# Surrogate-model predictions (not simulated directly)

[ML-r2SCAN+rVV10] Ba6SnN2 [C2/c]: imaginary dielectric function ε2 (interband only) at 1.5 eV = 7.1
[ML-DFT-r2SCAN] Bi8Mn [P4_2/m]: imaginary dielectric function ε2 (interband only) at 1.5 eV = 39.5
[ML-DFT-r2SCAN] SrSc3Fe4 [R-3m]: imaginary dielectric function ε2 (interband only) at 1.5 eV = 18.5
[ML-DFT-r2SCAN] Sc4TaNbZn2Ir3Au [Cmm2]: imaginary dielectric function ε2 (interband only) at 1.5 eV = 27.6
[ML-DFT-r2SCAN] Mg3MnRh2Ga3 [P-62m]: imaginary dielectric function ε2 (interband only) at 1.5 eV = 25.8
[ML-DFT-r2SCAN] W3N2 [R-3c]: imaginary dielectric function ε2 (interband only) at 1.5 eV = 25.7
[ML-DFT-r2SCAN] TaTi14Co [P4/mmm]: imaginary dielectric function ε2 (interband only) at 1.5 eV = 25.3
[ML-DFT-r2SCAN] AuScTe [P4/nmm]: imaginary dielectric function ε2 (interband only) at 1.5 eV = 14.3
[ML-DFT-r2SCAN] Sr2Pt4Sn3Sb [P-4m2]: imaginary dielectric function ε2 (interband only) at 1.5 eV = 21.5
[ML-DFT-r2SCAN] Hf2Ni2Ga2InAl [P-4m2]: imaginary dielectric function ε2 (interband only) at 1.5 eV = 22.3
[ML-DFT-r2SCAN] Ba6Np3Rh2S4 [P-3]: imaginary dielectric function ε2 (interband only) at 1.5 eV = 9.6
[ML-DFT-r2SCAN] Ag2RhGa [P4/mmm]: imaginary dielectric function ε2 (interband only) at 1.5 eV = 21.5